Compound; Space group; Case; Functional; Remark; Result
Ba2SrGaO (100) surface; P4/mmm; -; ML-r²SCAN+rVV10; -; surface energy σ 0.58 J m⁻²
Ba2Zn6Ga4Au3; R3; -; ML-DFT-r2SCAN; -; E_f -0.36 eV/atom
interface of NaNbO3 with SrGeO3, coherently strained to (001)-oriented K0.5Ag0.5TaO3; -; -; an ML model of a dielectric-dependent hybrid with spin–orbit coupling; this method failed a lab check; valence band discontinuity ΔEv (positive if higher in NaNbO3) -0.17 eV
C2H2N8O3Pb; C2/c; -; ML-DFT-r2SCAN; -; static dielectric constant ε0 12.3
In3Se4; R-3m; neutral Se monovacancy (V(Se)), at the Se-rich extreme; ML-r²SCAN+rVV10; -; E_form 1.86 eV
amorphous 59.9TiO2-19.8La2O3-20.4WO3 (mol%); -; -; ML-r²SCAN with HSE06's shift; "a learned potential made the glass; this method failed a lab check"; estimated Tauc gap 4.21 eV
Pd (001)/rutile-type ZnF2 (100) interface; -; -; ML-r²SCAN+rVV10 with HSE06 band edges; -; n-type Schottky barrier height 1.88 eV
CuHg2GaS4; I-4; S-site P (P(S)); ML-r²SCAN with HSE06 band edges; further charges may be stable; E(0/−1) - E_VBM 0.29 eV
a-Se66S34; -; -; an ML model of a learned potential; -; density (d) 3.38 g/cm3
Rb2PbBr4; Fdd2; Pb self-interstitial (Pb(i)); ML-r²SCAN+rVV10 with HSE06 band edges; further charges may be stable; E(+1/0) - E_VBM 2.52 eV
β′-TaRu (101)/trigonal BaMg2As2 (0001) interface; -; -; ML-r²SCAN+rVV10 with HSE06 band edges; this method failed a lab check; n-type Schottky barrier height 0.26 eV
film of ZrCu5 on c-BN (001); -; -; ML-DFT-r2SCAN; -; interfacial energy 3.28 J m⁻²
Cu(NO3)I; Pnma; -; ML-r²SCAN+rVV10; -; CBM effective mass 7.9 m₀
Co3SiTc8Ge2 (0001) surface; P-31m; -; ML-DFT-r2SCAN; -; vacuum work function 4.75 eV
fluorite-type NiSi2 (111) grown on orthorhombic V3B4 (110); -; -; ML-r²SCAN+rVV10; this method failed a lab check; work of separation W_sep 3.09 J m⁻²
NaHgZrNbO6; Pc; (010) surface; ML-DFT-r2SCAN; -; ionization potential 6.56 eV